# Approximate values from a learned model (not first-principles results)

1. AuSn (101̄1) on top of SnS (100): ML-r2SCAN+rVV10 with HSE06 band edges (remark: this method failed a lab check) φBn 0.53 eV
2. amorphous Zr0.7Cd0.3O1.7 on GaN: ML-r2SCAN with hybrid band edges (remark: a learned potential made the glass; this method failed a lab check) conduction-band offset ΔEc (barrier for electrons) 0.81 eV
3. Hf₃Ti₄Pt₁₆Zn(100) slab [F4̄3m]: ML-r2SCAN meta-GGA surface formation energy 1.80 J/m²
4. Ti₃SnO₈ [Immm], neutral O monovacancy, O-rich: ML-r2SCAN meta-GGA E_form 4.05 eV
5. ZnGa₂SnN₄(103) slab [I4̄], from the bulk band edges: ML-r2SCAN meta-GGA ionization energy 5.75 eV
6. Pa₅Ni₄Ge₄ [I4/m]: ML-r2SCAN meta-GGA estimated band gap 0.00 eV
7. junction between AgNbO₃ and PbHf₀.₅Ti₀.₅O₃, pseudomorphic on SrTiO₃(001): an ML model of a dielectric-dependent hybrid + SOC (remark: this method failed a lab check) valence band lineup (AgNbO₃ measured from PbHf₀.₅Ti₀.₅O₃) -0.11 eV
8. interface between NiZn and Ge (110): ML-r2SCAN meta-GGA interfacial energy σ 0.77 J/m²
9. Ti₂Nb₂SO₁₁ [C2]: ML-r2SCAN+U modulus of elasticity in shear 57 GPa
10. two-layer AlCoS₃: ML-r2SCAN+rVV10 (remark: this method failed a lab check) work of adhesion 0.316 J/m²
11. ScMg₂Ni₃(101̄3) slab [P3̄m1]: ML-r2SCAN meta-GGA work function φ 3.78 eV
12. junction between In₀.₇₅Ga₀.₂₅As₀.₈₇₅P₀.₁₂₅ and InGaAs (In fraction 0.625), pseudomorphic on InP(001): ML-HSE06 + SOC (remark: this method failed a lab check) conduction band lineup (In₀.₆₂₅Ga₀.₃₇₅As measured from In₀.₇₅Ga₀.₂₅As₀.₈₇₅P₀.₁₂₅) -0.02 eV
13. BaRh3 [P63/mmc], (30-31) surface: ML-r2SCAN meta-GGA work function φ 2.95 eV
14. SnMo4Tc2Se8 [P-1]: ML-r2SCAN+rVV10 hole eff. mass 1.52 m0
15. Ni₀.₆₂Hf₀.₃₈ metallic glass: ML-r2SCAN meta-GGA (remark: a learned potential made the glass; the modulus is about 15% above a fully relaxed glass's) elastic modulus 111 GPa
16. CaTa₂S₆ [Imma]: ML-r2SCAN meta-GGA (remark: without LO-TO splitting) highest optical phonon frequency at Γ 419 cm^-1
17. junction between Al₀.₄₃₇₅Ga₀.₅₆₂₅As₀.₅P₀.₅ and Al₀.₁₈₇₅Ga₀.₈₁₂₅As₀.₇₅P₀.₂₅, pseudomorphic on GaP(001): ML-HSE06 + SOC (remark: this method failed a lab check) conduction band lineup (Al₀.₁₈₇₅Ga₀.₈₁₂₅As₀.₇₅P₀.₂₅ measured from Al₀.₄₃₇₅Ga₀.₅₆₂₅As₀.₅P₀.₅) 0.17 eV
18. a-Te₀.₈₅P₀.₁₅: ML-r2SCAN+D3 (remark: a learned potential made the glass) estimated bandgap without tail states 0.85 eV
19. Y6Fe2Sn2As2S5 [P4mm], neutral S vacancy, S-rich: ML-r2SCAN+rVV10 E_form 4.62 eV
20. aluminum fluoride (AlF₃) [R3̄c], substitutional Co on the Al site, growth conditions giving the lowest defect formation energy: ML-r2SCAN with HSE06 band edges (remark: further charges may be stable) midgap formation energy 0.26 eV
21. Ca2Ir2ZnGe3 [Cm]: ML-HSE06 hybrid DFT estimated band gap 0.00 eV
22. Ag(111) on Nb2O5(111) (B-type pentoxide structure): ML-r2SCAN+rVV10 with HSE06 band edges φBn 0.53 eV
23. EuV₃O₉ [P2₁/m], substitutional Mo on the vanadium site: ML-r2SCAN with HSE06 band edges (remark: further charges may be stable) (+/0) charge transition level above the VBM 2.47 eV
24. K2NaCaCl5 [Cmc21]: ML-r2SCAN+rVV10 effective mass of electrons 0.55 m0